ZrH₂ (101) [I4/mmm]/LaOBr (001) [P4/nmm] by ML-r2SCAN+rVV10 (remark: this method failed a lab check) => work of separation 0.31 J/m²
BN (100) [F4̄3m]/B₆As (011̄2) [R3̄m] by ML-r2SCAN+rVV10 (remark: this method failed a lab check) => work of separation 4.16 J/m²